cubic Cu1 In1 Ir1 Nb1 (F-43m, cubic), V_Ir defect; ML-HSE06 (remark: further charges may be stable); (0/+) level relative to the valence band maximum: 0.63 eV
Ba3W2O9 (R-3c), Cl on O's site; ML-r²SCAN with HSE06 band edges (remark: further charges may be stable); (0/+) level relative to the valence band maximum: 3.67 eV
tetragonal Be1 Cd4 S5 (I-4, tetragonal), Ga_Cd defect; ML-r²SCAN with HSE06 band edges (remark: further charges may be stable); (0/+) level relative to the valence band maximum: 2.60 eV
half-Heusler TbPtSb, Se_Sb defect; ML-r²SCAN with HSE06 band edges (remark: further charges may be stable; 4f levels left out); (0/+) level relative to the valence band maximum: 0.77 eV
hexagonal C1 Si1 (P63mc, hexagonal), H_i defect; ML-HSE06 (remark: further charges may be stable); (0/+) level relative to the valence band maximum: 2.06 eV
monoclinic S9 Sb2 Sc4 (C2/m, monoclinic), I_S defect; ML-r²SCAN+rVV10 with HSE06 band edges (remark: further charges may be stable); (0/+) level relative to the valence band maximum: 1.75 eV
orthorhombic Cr1 Cu2 Mg2 O8 Ti1 (Cmcm, orthorhombic), V_O defect; ML-DD-RSH-CAM (remark: further charges may be stable); (0/+) level relative to the valence band maximum: 2.14 eV
GeS2 (I-42d), Sb on Ge's site; ML-r²SCAN with HSE06 band edges (remark: further charges may be stable); (0/+) level relative to the valence band maximum: 1.78 eV